Surrogate-model predictions

| compound | space group | case | functional | remark | result |
|---|---|---|---|---|---|
| monoclinic HfO2 | - | interstitial Co atom and C at a site normally held by O side by side | ML-predicted HSE06 | - | fixed-charge binding energy for C_O(-2) + Co_i(-1) → C_O–Co_i(-3) 0.28 eV |
| β-Ga2O3 | C2/m | interstitial Li and a vacant Ga site side by side | surrogate HSE06 | - | binding energy (positive if they attract) (Fermi level at the host's own trapped hole's level) -0.08 eV |
| 2H-AlN | - | complex of the K-on-Al substitution and Ga on the Al sublattice at nearest-neighbour separation | ML-HSE06 | shallow levels aren't counted | (+1/0) level measured from the valence band maximum 0.69 eV |
| rutile GeO2 | P42/mnm | interstitial Cu adjacent to the Ge vacancy | ML-HSE06 | - | binding energy (positive if they attract) (v_Ge(-3) + Cu_i(+2) → v_Ge–Cu_i(-1)) 5.39 eV |
| bixbyite In2O3 | - | H_i-Li_i pair | ML-HSE06 | - | binding energy (positive if they attract) (Fermi level at the host's own trapped hole's level) -0.22 eV |
| Y3Al5O12 | Ia-3d | Co_int in the +1 charge state, garnet | ML-estimated r2SCAN | - | migration energy 0.74 eV |
| beta-Si3N4 | P63/m | 1NN complex of Sn substituting for Si with P substituting for Si | ML-estimated HSE06 | - | binding energy of the -1 complex 1.01 eV |
| orthorhombic Si2N2O | - | complex of arsenic on the oxygen site and a P_N substitution | ML-HSE06 | shallow levels aren't counted | transition level below conduction band (-1/-3) 0.08 eV |
| YOF | R-3m | migration of interstitial W, rhombohedral, charge +3 | ML-estimated r2SCAN | - | hopping barrier for long-range diffusion 1.94 eV |
| germanium | - | C in place of one Ge atom next to an extra, interstitial Cr atom | ML-HSE06 | - | binding energy (positive if they attract) (Fermi level at mid-gap) 0.17 eV |
| 4H-SiC | - | Si-on-C substitution immediately neighbouring one Mg atom in place of a host Si atom | ML-estimated HSE06 | shallow levels aren't counted | thermodynamic +5/+3 level above the valence band 0.1 eV |
| monoclinic ZrO2 | P21/c | 1NN complex of the B_Zr substitutional defect with La occupying one Zr site | estimated HSE06 | - | binding energy of the neutral pair 1.89 eV |
| α-Al2O3 | R-3c | Cd on the Al site paired with In at an Al site | estimated HSE06 | shallow levels aren't counted | ε(+1/0) above the valence band maximum 0.53 eV |
| zinc-blende GaAs | - | yttrium substituting for gallium next to a vacancy on the gallium site | ML-predicted HSE06 | shallow levels aren't counted | -2/-3 charge-state transition energy above the VBM 0.72 eV |
| Sc2O3 | - | Re_i carrying total charge +2, bixbyite | ML-predicted r2SCAN | - | hopping barrier for long-range diffusion 2.29 eV |
| InGaZnO4 | P2/m | nearest-neighbor pair of Sc in place of one Zn atom and Na at a Zn site, an ordered alloy | ML-HSE06 | - | binding energy of the pair in charge state 0 0.44 eV |
| rhombohedral LaAlO3 | - | Sc on the La sublattice adjacent to the Ta-on-La substitution | ML-HSE06 | - | fixed-charge binding energy for Sc_La(0) + Ta_La(-1) → Sc_La–Ta_La(-1) 0.14 eV |
| AlAs | - | Li_Al bound to a nearest-neighbour Al vacancy carrying total charge -5, zinc-blende | surrogate r2SCAN | - | activation energy for migration 1.73 eV |
| rutile SnO2 | - | nearest-neighbour pair of one K atom in an interstitial position and Sc occupying one Sn site | ML-predicted HSE06 | shallow levels aren't counted | ε(+1/0) measured down from the conduction band edge 2.37 eV |
| zinc-blende ZnTe | - | F atom occupying a Te site next to Mo replacing a Zn atom | ML-HSE06 | - | binding energy associated with F_Te(-1) + Mo_Zn(0) → F_Te–Mo_Zn(-1) 0.67 eV |
| zinc-blende ZnSe | F-43m | one Si atom in place of a host Zn atom directly beside the Sn-on-Zn substitution | ML-predicted HSE06 | - | charge-conserving binding energy for Si_Zn(+2) + Sn_Zn(0) → Si_Zn–Sn_Zn(+2) 0.36 eV |
| hexagonal BN | - | substitutional N on the B sublattice beside As replacing a N atom | ML-HSE06 | - | binding energy for As_N(0) + N_B(0) → As_N–N_B(0) 2.45 eV |
| tetragonal SrTiO3 | I4/mcm | nearest-neighbor pair of a vacant strontium site and substitutional rhenium on the titanium sublattice | ML-estimated HSE06 | - | binding energy with the Fermi level at the host's own trapped hole's level 0.21 eV |
| wurtzite ZnO | P63mc | C substituting for Zn and Ca at a site normally held by Zn side by side | estimated HSE06 | - | binding energy when E_F lies at the valence band's top 0.49 eV |